Estimates, from a fitted model

Each compound, then its ML-estimated bulk modulus [gigapascals]
GdO = 150
CdCaS<sub>2</sub> = 65
NaCaMg1.75Ba0.25F7 = 71
BiTaCa<sub>4</sub>Sb = 45.0
RbNaO = 35.5
DyP12Ru4 = 180
CrSrF<sub>5</sub> = 58
Li0.4Rb0.6N3 = 18.0